Surrogate-model predictions

Interstitial C next to interstitial Li in 4H-SiC [P63mc] was studied in ML-predicted HSE (remark: shallow levels aren't counted), where its charge-state transition level (2+/+) referenced to the VBM equals 0.75 eV. Within ML-estimated HSE, a Ti atom occupying a Hf lattice site complexed with a B atom occupying a Hf lattice site in ferroelectric orthorhombic hafnium oxide (remark: shallow levels aren't counted) is found to have a charge-state transition level (2+/+) referenced to the VBM of 0.53 eV.